Crystal; Symmetry; System; Theory; Surface energy [J/m2]
(021)-oriented SrLa3SbP4Se3 surface; Pm; -; ML-r²SCAN; 0.6
(0001)-oriented Ni2AlRh3S8 surface; R3m; -; ML-r2SCAN+rVV10; 0.9
(110)-oriented Dy2RhAg surface; Fm-3m; -; ML-r²SCAN; 1.1
(102)-oriented V8NiCr2 surface; C2/m; -; ML-r²SCAN; 2.7
(100)-oriented Ba3Er2O5I2 surface; I4/mmm; -; ML-r²SCAN; 0.7
(11-1)-oriented MnInSn2S5 surface; P21; -; ML-r2SCAN+rVV10; 0.4
(113)-oriented Li2Ga3Ni18Ge5Au4 surface; P4/mmm; -; ML-r²SCAN; 1.4
(001)-oriented Ce2CoSe4 surface; P21; -; ML-r2SCAN+rVV10; 0.7
(10-1)-oriented C27H20Br2O3 surface; P1; -; ML-r²SCAN; 0.0
(110)-oriented LiLa4ScO8 surface; Cmmm; -; ML-r²SCAN; 1.0
(001)-oriented Cu7Sn15Bi2O25 surface; P-1; -; ML-r²SCAN; 0.2
(31-1)-oriented Rb2CaSn2Se4 surface; C2/m; -; ML-r2SCAN+rVV10; 0.3
(021)-oriented Al2GaOs3 surface; Cmmm; -; ML-r²SCAN; 2.6
Y2MgCu2Se5; Pnma; (210) surface; ML-r2SCAN+rVV10; 0.7
Zr3TiN4; P-3m1; (0001) surface; ML-r²SCAN; 2.6
Ti2Ge2TaN7; P-421m; (201) surface; ML-r²SCAN; 1.6